# Estimates from a network trained on simulations for possibly hypothetical materials (not simulated directly)

When cubic MgAl2O4(110) on top of orthorhombic InPO4(010) is calculated with ML-r2SCAN+rVV10 with HSE06 band edges, the valence band discontinuity ΔEv (positive if higher in the film) is 0.39 eV. We ran ML-r2SCAN+rVV10 with HSE06 band edges on rhombohedral B6O(10-11) on top of cubic NaBr(100) and found that its valence band discontinuity ΔEv (positive if higher in the film) is 2.36 eV. When cubic CeO2(111) on top of orthorhombic PdSe2(001) is calculated with ML-r2SCAN+rVV10 with HSE06 band edges, the valence band discontinuity ΔEv (positive if higher in the film) is -2.13 eV. We ran ML-r2SCAN+rVV10 with HSE06 band edges on tetragonal BaAu2O4(112) on top of orthorhombic Rb2PtS2(011), lattice match 2 and found that its valence band discontinuity ΔEv (positive if higher in the film) is -1.03 eV. When monoclinic Y2GeO5(10-1) on top of cubic Ge(110), lattice match 2 is calculated with ML-r2SCAN+rVV10 with HSE06 band edges, the valence band discontinuity ΔEv (positive if higher in the film) is -4.19 eV. When Fm-3m SrF2(110) on Fm-3m BaO(100) is calculated with ML-r2SCAN+rVV10 with HSE06 band edges, the valence band discontinuity ΔEv (positive if higher in the film) is -4.44 eV. We ran ML-r2SCAN+rVV10 with HSE06 band edges on R-3m LiRhO2(0001) on R-3m MgB9N(0001), fit 2 and found that its valence band discontinuity ΔEv (positive if higher in the film) is -1.21 eV. When tetragonal PrSF(001) on top of tetragonal Mg2NF(001) is calculated with ML-r2SCAN+rVV10 with HSE06 band edges (remark: 4f levels left out), the valence band discontinuity ΔEv (positive if higher in the film) is -1.12 eV. When trigonal SnSe2(0001) on top of orthorhombic Si2N2O(010) is calculated with ML-r2SCAN+rVV10 with HSE06 band edges, the valence band discontinuity ΔEv (positive if higher in the film) is 0.64 eV. When hexagonal AlN(11-20) on top of cubic LaN(100), lattice match 2 is calculated with ML-r2SCAN+rVV10 with HSE06 band edges, the valence band discontinuity ΔEv (positive if higher in the film) is -0.95 eV. We ran ML-r2SCAN+rVV10 with HSE06 band edges on cubic BaZrO3(110) on top of cubic ZnGa2O4(100) and found that its valence band discontinuity ΔEv (positive if higher in the film) is 0.56 eV. We ran ML-r2SCAN+rVV10 with HSE06 band edges on tetragonal Ag2ZnSnS4(001) on top of tetragonal CuAlTe2(001) and found that its valence band discontinuity ΔEv (positive if higher in the film) is 0.23 eV. We ran ML-r2SCAN+rVV10 with HSE06 band edges on Fm-3m SrS(100) on Pbam Ca2SnO4(101) and found that its valence band discontinuity ΔEv (positive if higher in the film) is 1.36 eV. We ran ML-r2SCAN+rVV10 with HSE06 band edges on cubic CoCr2O4(111) on top of tetragonal HfSiO4(101) and found that its valence band discontinuity ΔEv (positive if higher in the film) is 1.45 eV. When rhombohedral Ba3V2O8(0001) on top of cubic BeS(111)B is calculated with ML-r2SCAN+rVV10 with HSE06 band edges, the valence band discontinuity ΔEv (positive if higher in the film) is -2.34 eV. When cubic Lu2Ti2O7(110) on top of hexagonal WSe2(0001), lattice match 2 is calculated with ML-r2SCAN+rVV10 with HSE06 band edges, the valence band discontinuity ΔEv (positive if higher in the film) is -2.07 eV. We ran ML-r2SCAN+rVV10 with HSE06 band edges on trigonal ZrS2(0001) on top of cubic GaAs(111)B and found that its valence band discontinuity ΔEv (positive if higher in the film) is -1.38 eV. When orthorhombic Rb2Se3(010) on top of cubic RbBr(100) is calculated with ML-r2SCAN+rVV10 with HSE06 band edges, the valence band discontinuity ΔEv (positive if higher in the film) is 2.28 eV. We ran ML-r2SCAN+rVV10 with HSE06 band edges on Fm-3m HfO2(110) on R-3m CuGaO2(01-12) and found that its valence band discontinuity ΔEv (positive if higher in the film) is -1.88 eV. We ran ML-r2SCAN+rVV10 with HSE06 band edges on cubic BaO(100) on top of orthorhombic CoAsS(010) and found that its valence band discontinuity ΔEv (positive if higher in the film) is 0.55 eV. When cubic Ge(110) on top of tetragonal MgAs4(100) is calculated with ML-r2SCAN+rVV10 with HSE06 band edges, the valence band discontinuity ΔEv (positive if higher in the film) is 0.59 eV. When rhombohedral SrNiF6(11-20) on top of orthorhombic Ca2Ge(100) is calculated with ML-r2SCAN+rVV10 with HSE06 band edges, the valence band discontinuity ΔEv (positive if higher in the film) is -3.25 eV. We ran ML-r2SCAN+rVV10 with HSE06 band edges on tetragonal BaTiO3(100) on top of cubic Xe(110) and found that its valence band discontinuity ΔEv (positive if higher in the film) is 1.08 eV. When cubic CdS(110) on top of orthorhombic MgTe2O5(001) is calculated with ML-r2SCAN+rVV10 with HSE06 band edges, the valence band discontinuity ΔEv (positive if higher in the film) is -0.58 eV. When tetragonal AuBr(001) on top of cubic ScN(100) is calculated with ML-r2SCAN+rVV10 with HSE06 band edges, the valence band discontinuity ΔEv (positive if higher in the film) is -1.41 eV. When monoclinic Lu2Si2O7(110) on top of hexagonal BaAgP(0001) is calculated with ML-r2SCAN+rVV10 with HSE06 band edges, the valence band discontinuity ΔEv (positive if higher in the film) is -5.67 eV. When hexagonal BeO(11-20) on top of cubic ZnS(100) is calculated with ML-r2SCAN+rVV10 with HSE06 band edges, the valence band discontinuity ΔEv (positive if higher in the film) is -2.81 eV. When trigonal BaMg2As2(10-11) on top of cubic ZnGa2O4(100) is calculated with ML-r2SCAN+rVV10 with HSE06 band edges, the valence band discontinuity ΔEv (positive if higher in the film) is 3.39 eV. We ran ML-r2SCAN+rVV10 with HSE06 band edges on rhombohedral Cs2O(0001) on top of tetragonal Cu2CdSiTe4(001) and found that its valence band discontinuity ΔEv (positive if higher in the film) is 0.56 eV. When cubic AlSb(111)B on top of cubic PbS(100) is calculated with ML-r2SCAN+rVV10 with HSE06 band edges, the valence band discontinuity ΔEv (positive if higher in the film) is 0.45 eV. When cubic BN(110) on top of cubic Si(110) is calculated with ML-r2SCAN+rVV10 with HSE06 band edges, the valence band discontinuity ΔEv (positive if higher in the film) is -2.47 eV. We ran ML-r2SCAN+rVV10 with HSE06 band edges on tetragonal Cu2S(102) on top of tetragonal InGaAs2(112) [zincblende (110)] and found that its valence band discontinuity ΔEv (positive if higher in the film) is -0.41 eV.